Machine-learning estimates, not calculations

When diffusing Ta interstitials, q = +3 in monoclinic ZrO2 is calculated with surrogate r2SCAN, the activation energy for migration is 2.5 eV.
When lithium at an aluminum site paired with a Ni_i interstitial in α-Al2O3 is calculated with estimated HSE06 (remark: shallow levels aren't counted), the (+1/0) level measured from the valence band maximum is 1.71 eV.
We ran estimated r2SCAN on Ba_Si–V_Si pair carrying total charge +2 in 3C-SiC and found that its long-range migration barrier is 5.81 eV.
When a complex of Mo replacing a Hf atom and W on the Hf site in baddeleyite-type HfO2 is calculated with estimated HSE06 (remark: shallow levels aren't counted), the thermodynamic charge transition level (+3/+2) from the valence band is 2.53 eV.
When C occupying one Ga site as a nearest neighbour of La occupying one Ga site in wurtzite GaN (P63mc) is calculated with estimated HSE06, the binding energy of the neutral pair is 1.04 eV.
When the nearest-neighbour configuration of the Re_Ga substitutional defect and the Si_Ga substitutional defect in monoclinic Ga2O3 is calculated with ML-estimated HSE06 (remark: shallow levels aren't counted), the CBM-referenced depth of ε(+4/+3) is 2.96 eV.